C9H13WO3S2 in Pmn21 by ML-r2SCAN+rVV10 => predicted E_gap 1.5 eV